ML-r2SCAN predicts that La<sub>2</sub>BiSi<sub>2</sub> (P4/mbm) has a shear modulus of 31.4 GPa.